Values estimated by a neural network (not first-principles results):

formula	space group	theory	predicted E$_{gap}$ [eV]
F$_6$LiV	C2	ML-DFT-HSE06	5.01
CsO$_6$SbTe	P$\bar{3}$1c	ML-DFT-HSE06	4.59
BaInLiS$_3$	Imm2	ML-DFT-HSE06	2.42
Fe$_5$HfMgO$_{21}$V$_6$	P1	ML-DFT-HSE06	1.70